Machine-learning estimates, not calculations

Ta2Se3(10-1) (P2_1/m) covered by TaTe4(100) (P4/mcc) / estimated r²SCAN+rVV10 / interfacial work of separation 0.4 J m⁻²
HfSi(001) (Pnma) covered by TiB2(10-11) (P6/mmm) / estimated r²SCAN+rVV10 / interfacial work of separation 2.8 J m⁻²
InGaN2(100) (Pmc2_1) [wurtzite (11-20)] covered by Ac(110) (Fm-3m) / estimated r²SCAN+rVV10 (remark: this method failed a lab check: work of separation) / interfacial work of separation 2.6 J m⁻²
Imm2 SrSi6N8(010) on Fm-3m LiF(100) / estimated r²SCAN+rVV10 / interfacial work of separation 0.7 J m⁻²
SrMg2As2(0001) (P-3m1) covered by Nb3Pt(111) (Pm-3n) / estimated r²SCAN+rVV10 (remark: this method failed a lab check: work of separation) / interfacial work of separation 2.5 J m⁻²
RuO2(100) (P4_2/mnm) covered by ZrW2(110) (Fd-3m) / estimated r²SCAN+rVV10 / interfacial work of separation 6.1 J m⁻²
ThO2(110) (Fm-3m) covered by ZnF2(100) (P4_2/mnm) / estimated r²SCAN+rVV10 / interfacial work of separation 0.8 J m⁻²
CoGa3(001) (P4_2/mnm) covered by LaTe(100) (Fm-3m) / estimated r²SCAN+rVV10 / interfacial work of separation 1.8 J m⁻²
GaN(110) (F-43m) covered by BP(111)B (F-43m) / estimated r²SCAN+rVV10 / interfacial work of separation 1.5 J m⁻²
LaOCl(001) (P4/nmm) covered by SnF4(001) (I4/mmm) / estimated r²SCAN+rVV10 / interfacial work of separation 0.5 J m⁻²
AlAs(110) (F-43m) covered by HoRh(111) (Pm-3m) / estimated r²SCAN+rVV10 (remark: this method failed a lab check: work of separation) / interfacial work of separation 2.4 J m⁻²
SiO2(01-11) (P3_221) covered by MgCN2(01-12) (R-3m) / estimated r²SCAN+rVV10 / interfacial work of separation 0.8 J m⁻²